Approximate values: calculated results with some random noise added.

With the approximate r2SCAN+rVV10 with HSE06 band edges functional, the hole Schottky barrier for P63/mmc La(0001) on I41/amd HfSiO4(101) (remark: this method failed a lab check: a barrier's change between two metals on one substrate) works out to about 4.75 eV.
As for molybdenum disilicide/aluminum nitride (000-1) (remark: this method failed its lab check), the hole Schottky barrier with approximate r2SCAN with HSE06 band edges comes out at about 3.3 eV.
Within the approximate r2SCAN with HSE06 band edges approximation, the hole Schottky barrier for lutetium monosilicide/silicon(001), with interfacial B (remark: this method failed its lab check) takes the value 0.51 eV.
The approximate r2SCAN+rVV10 with HSE06 band edges result for the hole Schottky barrier of a cubic ScPt3(110)/rock-salt cadmium oxide (100) Schottky contact (remark: this method failed a lab check: a barrier's change between two metals on one substrate) is 1.69 eV.
